Surrogate-model predictions

Crystal	Space group	Case	Functional	Energy barrier for diffusion (excluding formation) [eV]
YF3	Pnma	W in interstitial configuration carrying total charge 0, orthorhombic	estimated r2SCAN	1.18